ML estimates for possibly hypothetical materials.

With ML-HSE06, we obtain for F6 Na2 Ni1 (P21/c, no. 14) an optical dielectric constant of 2.31.

With ML-r2SCAN, we obtain for Au2 Fe1 Mg1 (Fm-3m, no. 225) a modulus of rigidity (G) of 30.0 GPa.

Calculations on Al1 Cu2 Ga1 La1 (I-4m2, no. 119) with ML-r2SCAN yield an unscreened plasma frequency of 5.20 eV.

Calculations on a film of CuAu(101) on VN(001) with ML-r2SCAN+rVV10 (remark: this method failed a lab check) yield a work of separation of 1.63 J/m^2.

Calculations on Cd1 Cu2 Si1 Te4 (I-42m, no. 121) with ML-HSEsol yield an ε(0) of 11.0.

Calculations on a neutral vacancy on the oxygen sublattice (VO) in strontium hexaaluminate (SrAl12O19) (O-rich) with ML-r2SCAN yield an E_f of 6.94 eV.

With ML-r2SCAN+rVV10, we obtain for amorphous C24H44Si32 (mass density 2.326 g cm⁻³) (remark: a learned potential made the glass) a formation energy per atom (E_form) of 0.02 eV atom⁻¹.

Calculations on amorphous Si95Ni5 oxynitride with 24% N with ML-r2SCAN+rVV10 (remark: a learned potential made the glass) yield a formation energy per atom (E_form) of -2.39 eV atom⁻¹.